Estimates, from a fitted model

Table. ML-estimated Young's modulus [GPa].
ZrC<sub>0.912</sub>O<sub>0.048</sub>: 404
Ga<sub>2</sub>Mo intermetallic: 200
CoMnZrSiC: 262
Ni<sub>2</sub>MoC<sub>4</sub> (nickel molybdenum carbide): 302
Ba0.42Ni4Sb4.81Sn7.19: 110
TbTePO: 74
HfSi<sub>2</sub>Ni<sub>4</sub>C<sub>3</sub>: 225
hexagonal YGe<sub>2</sub> (yttrium germanide) (P6<sub>2</sub>22): 101